Output of a DFT surrogate for possibly hypothetical materials (not first-principles results):

ML-HSE06 gives a Pt-site vacancy (VPt) in Sn₅Pt₅Nb₄ [I4̄] (remark: further charges may be stable) a (+/0) defect level above the top of the valence band of 0.71 eV.

ML-r2SCAN+rVV10 with HSE06 band edges predicts that Fm-3m SrF2(110) on Pnma SrHfO3(001) has a valence band offset of SrF₂ with respect to SrHfO₃ of -3.19 eV.

ML-r²SCAN gives Al₃PdSc₂ [R3̄m] a formation energy per atom of -0.72 eV/atom.

ML-r²SCAN gives W₅Ga₂Al₂Ti₅ [I4̄] an intrinsic resistivity at 300 K of 106 uOhm cm.

ML-r²SCAN predicts that Ti in Cu at 400 K has a Gibbs free energy of grain boundary segregation of -0.48 eV.

ML-r2SCAN+rVV10 predicts that GaAg₅Hg₅ [P3m1] has a predicted energy gap of 0.00 eV.

ML-r²SCAN predicts that ScTiNbO6 [P-31c] has an average electron effective mass of 2.9 m_e.

ML-r2SCAN with hybrid band edges gives amorphous BeSiO3 on SiGe (remark: a learned potential made the glass; this method failed a lab check) a conduction band offset of BeSiO₃ with respect to SiGe of 3.47 eV.

ML-r²SCAN predicts that amorphous Ge-Se-S-Sb (30 at.% Se, 21 at.% S and 9 at.% Sb, balance Ge) (remark: a learned potential made the glass) has a DC dielectric constant of 18.9.

ML-r²SCAN gives Tl₂SrN₂F₁₀ [I4/m] an average electron effective mass of 2.8 m_e.

ML-r²SCAN predicts that MgZn3S4 [P-43m] (at 300 K) has an isotope-pure lattice thermal conductivity (LTC) of 19.9 W/m·K.

ML-RPBE predicts that the HfZnCuLiS₄(010) surface [Pc] has a DFT-RPBE OH adsorption energy of 0.63 eV.